Estimates from a network trained on simulations for possibly hypothetical materials:

scandium titanium tin oxide (Sc2TiSnO6) [No. 11] by ML-r²SCAN+rVV10 -> estimated Eg 1.83 eV